Surrogate-model predictions

- Ta3B2(111)/TaB(010) interface: ML-estimated r2SCAN+rVV10 interfacial work of separation 5.65 J/m^2
- LaOBr(001) covered by Ni(001): ML-estimated r2SCAN+rVV10 (remark: this method failed a lab check: a work of adhesion's change between two substrates) interfacial work of separation 0.66 J/m^2
- TiSb2(110)/Nb5B6(010) interface: ML-estimated r2SCAN+rVV10 interfacial work of separation 2.9 J/m^2
- Ru(0001)/PdCu3(100) interface: ML-estimated r2SCAN+rVV10 interfacial work of separation 3.97 J/m^2
- Fm-3m RbH(100) on P4mm PbTiO3(210): ML-estimated r2SCAN+rVV10 interfacial work of separation 1.15 J/m^2
- CaHCl(001)/PbS(100) interface: ML-estimated r2SCAN+rVV10 interfacial work of separation 0.21 J/m^2
- P4/nmm NdOCl(001) on F-43m NbFeSb(110): ML-estimated r2SCAN+rVV10 interfacial work of separation 0.64 J/m^2
- MgSiN2(100)/Sr4P2O(001) interface: ML-estimated r2SCAN+rVV10 interfacial work of separation 1.74 J/m^2
- FePt(100)/CuSe2(101) interface: ML-estimated r2SCAN+rVV10 interfacial work of separation 2.41 J/m^2
- R-3m Pt2Te3(0001) on P63/mcm Nb5N6(0001): ML-estimated r2SCAN+rVV10 interfacial work of separation 1.45 J/m^2
- Ni3Ge(110)/Pb(111) interface: ML-estimated r2SCAN+rVV10 interfacial work of separation 2.77 J/m^2
- Fm-3m SrF2(111) on R-3 ZnSnF6(01-12): ML-estimated r2SCAN+rVV10 interfacial work of separation 0.49 J/m^2
- Li(110)/Cs(100) interface: ML-estimated r2SCAN+rVV10 interfacial work of separation 0.34 J/m^2
- CoF2(110)/SnO2(110) interface: ML-estimated r2SCAN+rVV10 interfacial work of separation 2.14 J/m^2
- Rb2Te(110)/CdSnP2(110) interface: ML-estimated r2SCAN+rVV10 interfacial work of separation 0.56 J/m^2
- Ta-terminated ε-TaN-type TaN(0001) covered by Nb(110): ML-estimated r2SCAN+rVV10 (remark: this method has passed no lab check, and failed one on pairs that react) interfacial work of separation 5.37 J/m^2